Rough figures, taken from calculations and perturbed at random

According to approximate HSE06, P substituting for Si next to a V_C vacancy in 3C-SiC has a pair binding energy (P_Si(+1) + v_C(0) → P_Si–v_C(+1)) of 0.73 eV.